Estimated by a model fitted to DFT

Compound & Symmetry & Case & Method & Remark & Result \\
\hline
wurtzite BeO & P63mc & Hf_Be-Ni_Be complex & ML-predicted HSE06 & - & neutral complex dissociation energy 3.07 eV \\
beta-Si3N4 & - & Al_Si substitutional defect as a nearest neighbour of one Be atom in place of a host Si atom & ML-estimated HSE06 & shallow levels aren't counted & -1/-2 level relative to the VBM 1.47 eV \\
cubic BN & - & interstitial F next to interstitial F & surrogate HSE06 & - & binding energy (attraction positive) for F_i(0) + F_i(+1) → F_i–F_i(+1) 2.36 eV \\
alpha-Al2O3 & R-3c & Cl_i interstitial next to an extra, interstitial chromium atom & surrogate HSE06 & - & binding energy of the 0 complex 1.33 eV \\
zinc-blende InP & F-43m & Ca_In-Y_In complex & surrogate HSE06 & - & neutral binding energy -0.04 eV \\
α-quartz SiO2 & - & 1NN complex of one Be atom in an interstitial position with Ca on the Si sublattice & ML-estimated HSE06 & - & binding energy (positive if they attract) (Fermi level at mid-gap) 4.14 eV \\
quartz-type GeO2 & - & complex of a Li atom occupying a Ge site and a Mg_Ge substitution & estimated HSE06 & - & fixed-charge binding energy for Li_Ge(-1) + Mg_Ge(0) → Li_Ge–Mg_Ge(-1) 2.52 eV \\
SiC & - & S substituting C and migrating via a C vacancy with charge 0, 3C & estimated r2SCAN & - & migration energy 3.86 eV \\
Hf0.5Zr0.5O2 in hafnia's polar orthorhombic form, with Hf and Zr in alternate (001) planes & - & Ti substituting for Hf with P occupying one Zr site as its nearest neighbour & ML-HSE06 & shallow levels aren't counted & ε(+2/+1) above the valence band maximum 0.56 eV \\
HfO2 & Pca21 & O_Hf-Sn_Hf pair & ML-HSE06 & - & energy gain upon O_Hf(+1) + Sn_Hf(0) → O_Hf–Sn_Hf(+1) 0.4 eV \\
anatase TiO2 & I41/amd & B atom occupying a Ti site paired with a Cr interstitial & ML-HSE06 & shallow levels aren't counted & depth of the +2/+1 level below the CBM 1.2 eV \\
hexagonal GaN & - & In on the Ga site next to a missing Ga atom & ML-predicted HSE06 & - & fixed-charge binding energy (q = 0) 0.11 eV \\
hexagonal La2O3 & P-3m1 & Ti atom occupying a La site beside substitutional Ti on the La sublattice & ML-predicted HSE06 & - & defect-pair binding energy for Ti_La(-1) + Ti_La(0) → Ti_La–Ti_La(-1) 0.32 eV \\
zinc-blende GaP & - & Nb_Ga substitutional defect in the first coordination shell of one Al atom in place of a host Ga atom & ML-HSE06 & - & binding energy (positive if they attract) (Al_Ga(0) + Nb_Ga(0) → Al_Ga–Nb_Ga(0)) 0.05 eV \\
bulk 2H-WS2 & - & Sn-on-W substitution immediately neighbouring a single C atom replacing S & ML-HSE06 & shallow levels aren't counted & -1/-2 level, VBM-referenced 0.75 eV \\
SnO2 & P42/mnm & Pd_i, q = +4, rutile & ML-predicted r2SCAN & - & diffusion barrier 1.47 eV \\